Machine-learning estimates for possibly hypothetical materials:

With ML-r2SCAN, we obtain for Sc3InO6 (No. 148) (for T = 300 K) a lattice contribution to thermal conductivity in the isotopically pure limit of 11.7 W/(m K). Calculations on SrAgYSe3 (No. 62) with ML-r2SCAN yield a conduction-band effective mass of 0.73 m_e.